compound, symmetry, system, theory, remark, result
AgBiO(CsO4), C2/c, Bi on Ag's site, ML-DFT-HSE06, further charges may be stable, transition level above valence band (+1/0) 1.17 eV
triclinic F6InNi, P-1, -, ML-r2SCAN+U, -, mean electron mass 8.0 electron masses
Zr3AlN(001) (Cmcm) covered by NiSi(001) (Pnma), -, -, ML-r2SCAN+rVV10, this method failed a lab check, work of separation 3.47 J/m²
Na2TiZn2Ge7O19, P-1, -, ML-DFT-r2SCAN, -, hole mass 6.9 m_e